All values below are estimates from a machine-learned model of what the named method would give, not calculations or measurements. Some random noise has been added.

Our ML-estimated HSE06 hybrid DFT estimate of the association energy for neutral pair from neutral constituents (positive means attraction) for the V<sub>N</sub>–Cd<sub>B</sub> center in h-BN is about 6.8 eV.
The value we adopt for the ML-estimated r2SCAN+rVV10 relaxed work of separation (impurity left on the energetically preferred surface) of a layer of Cu(001) on a substrate of V-ended 211 MAX-structured V2AlC(0001) with 6.0e14 atoms/cm² of Cl sandwiched between them (remark: this method has passed no lab check, and failed one on pairs that react) is 0.6 J m⁻².
For reference, the ML-estimated HSE06 hybrid DFT trapping energy (energy released when the neutral cluster binds one more neutral interstitial) for a single Ta interstitial bound to a vacancy whose nearest neighbours include one Sb in α-germanium is about 2.7 eV.
The table lists the ML-estimated HSE06 hybrid DFT pairing energy (neutral defects, positive if bound) for the Cr_i-Al_i complex in α-Ge as 1.1 eV.
Note on a Bi–Sb defect pair (Bi_Te–Sb_Te) in zinc telluride: complex binding energy (energy released on pairing) for neutral defects with ML-estimated HSE06 hybrid DFT is about 0.31 eV.
We consider an interface between TiSb and Si(001) containing Sn occupying one Si site (remark: an idealized interface), for which the ML-estimated r2SCAN meta-GGA interfacial segregation energy is -0.53 eV.
Using ML-estimated HSE06 hybrid DFT, we find that the interstitial trapping energy for an extra W atom between lattice sites added to the vacancy-dopant cluster Se4V in diamond cubic silicon (Fd3̄m, cubic) (remark: all defects neutral) is about 0.1 eV.
ML-estimated r2SCAN meta-GGA | substitutional Se at the boundary between Si(110) and a film of Er3Si5 (remark: an idealized interface) | segregation energy (best interface site versus semiconductor bulk, negative values favour pile-up) | about -4.3 eV
